ML-r2SCAN+rVV10 with HSE06 band edges gives monolayer WSe2 on VSe2 (remark: this method failed a lab check) an electron Schottky barrier of 1.6 eV. ML-r2SCAN+rVV10 with HSE06 band edges gives the Ti(11-20)/1L-GeSe junction (remark: this method failed a lab check) an electron Schottky barrier of 1.1 eV. ML-r2SCAN+rVV10 with HSE06 band edges gives the Ca2N/1L-BiOI junction (remark: this method failed a lab check) an electron Schottky barrier of -0.7 eV. ML-r2SCAN+rVV10 with HSE06 band edges predicts that the W(111)/1L-InSe junction (remark: this method failed a lab check) has an electron Schottky barrier of 1.0 eV. ML-r2SCAN+rVV10 with HSE06 band edges predicts that monolayer PtTe2 on Mo(111) (remark: this method failed a lab check) has an electron Schottky barrier of 1.1 eV. ML-r2SCAN+rVV10 with HSE06 band edges gives monolayer antimonene on Pd(110) (remark: this method failed a lab check) an electron Schottky barrier of 1.0 eV. ML-r2SCAN+rVV10 with HSE06 band edges gives the graphite/1L-GaS junction (remark: this method failed a lab check) an electron Schottky barrier of 1.0 eV. ML-r2SCAN+rVV10 with HSE06 band edges predicts that the In(001)/1L-α-In2Se3 (tetrahedral In down) junction (remark: this method failed a lab check) has an electron Schottky barrier of 0.2 eV. ML-r2SCAN+rVV10 with HSE06 band edges gives monolayer h-BN on Ti(0001) (remark: this method failed a lab check) an electron Schottky barrier of 1.9 eV. ML-r2SCAN+rVV10 with HSE06 band edges predicts that the Tl(10-10)/1L-MoSe2 junction (remark: this method failed a lab check) has an electron Schottky barrier of 0.4 eV. ML-r2SCAN+rVV10 with HSE06 band edges predicts that monolayer ZrSe3 on MoSi2(110) (remark: this method failed a lab check) has an electron Schottky barrier of 0.3 eV. ML-r2SCAN+rVV10 with HSE06 band edges predicts that the TaS2/1L-α-In2Se3 (tetrahedral In down) junction (remark: this method failed a lab check) has an electron Schottky barrier of 1.4 eV. ML-r2SCAN+rVV10 with HSE06 band edges predicts that the Os(0001)/1L-GeSe junction (remark: this method failed a lab check) has an electron Schottky barrier of 0.9 eV. ML-r2SCAN+rVV10 with HSE06 band edges predicts that the NbC(100)/1L-arsenene junction (remark: this method failed a lab check) has an electron Schottky barrier of 0.3 eV. ML-r2SCAN+rVV10 with HSE06 band edges predicts that the Rh(111)/1L-PdSe2 junction (remark: this method failed a lab check) has an electron Schottky barrier of 1.0 eV. ML-r2SCAN+rVV10 with HSE06 band edges predicts that the TaN(110)/1L-α-In2Se3 (octahedral In down) junction (remark: this method failed a lab check) has an electron Schottky barrier of 0.1 eV. ML-r2SCAN+rVV10 with HSE06 band edges predicts that the Ti2CCl2/1L-BiOBr junction (remark: this method failed a lab check) has an electron Schottky barrier of -0.1 eV. ML-r2SCAN+rVV10 with HSE06 band edges gives the ZrSiSe/1L-PdS2 junction (remark: this method failed a lab check) an electron Schottky barrier of 0.9 eV. ML-r2SCAN+rVV10 with HSE06 band edges gives the Ni(100)/1L-MoSSe (S side down) junction (remark: this method failed a lab check) an electron Schottky barrier of 0.7 eV. ML-r2SCAN+rVV10 with HSE06 band edges predicts that the ZrSiS/1L-GeS junction (remark: this method failed a lab check) has an electron Schottky barrier of 1.6 eV. ML-r2SCAN+rVV10 with HSE06 band edges gives the IrO2(110)/1L-SnSe2 junction (remark: this method failed a lab check) an electron Schottky barrier of 0.5 eV. ML-r2SCAN+rVV10 with HSE06 band edges gives the Ti3C2Cl2/1L-BiOBr junction (remark: this method failed a lab check) an electron Schottky barrier of -0.2 eV. ML-r2SCAN+rVV10 with HSE06 band edges predicts that the NbC(100)/1L-ZrS2 junction (remark: this method failed a lab check) has an electron Schottky barrier of 0.3 eV. ML-r2SCAN+rVV10 with HSE06 band edges predicts that the Rh(100)/1L-PtS2 junction (remark: this method failed a lab check) has an electron Schottky barrier of 1.3 eV. ML-r2SCAN+rVV10 with HSE06 band edges predicts that the Ru(10-11)/1L-SnSe2 junction (remark: this method failed a lab check) has an electron Schottky barrier of 0.4 eV. ML-r2SCAN+rVV10 with HSE06 band edges gives the TaC(100)/1L-PtS2 junction (remark: this method failed a lab check) an electron Schottky barrier of 0.7 eV. ML-r2SCAN+rVV10 with HSE06 band edges gives the Rh(100)/1L-GaTe junction (remark: this method failed a lab check) an electron Schottky barrier of 0.9 eV. ML-r2SCAN+rVV10 with HSE06 band edges gives the Mg(0001)/1L-SnO junction (remark: this method failed a lab check) an electron Schottky barrier of 1.5 eV. ML-r2SCAN+rVV10 with HSE06 band edges predicts that monolayer WSSe (S side down) on HfSiS (remark: this method failed a lab check) has an electron Schottky barrier of 0.8 eV. ML-r2SCAN+rVV10 with HSE06 band edges predicts that the Rh(111)/1L-Bi2Se3 junction (remark: this method failed a lab check) has an electron Schottky barrier of -0.7 eV. ML-r2SCAN+rVV10 with HSE06 band edges predicts that monolayer antimonene on Pb(100) (remark: this method failed a lab check) has an electron Schottky barrier of 0.7 eV. ML-r2SCAN+rVV10 with HSE06 band edges predicts that the Cu(111)/1L-PdS2 junction (remark: this method failed a lab check) has an electron Schottky barrier of 0.6 eV.